{"formula": "Ba6I2Br4O3", "sg": "P1", "case": "(3-10) surface", "xc": "ML-r²SCAN+rVV10", "surface energy [J/m2]": 0.40}
{"formula": "Ag2LiRb3Br6", "sg": "Cmcm, No. 63", "xc": "ML-r²SCAN and r²SCAN+rVV10", "electronic permittivity": 3.18}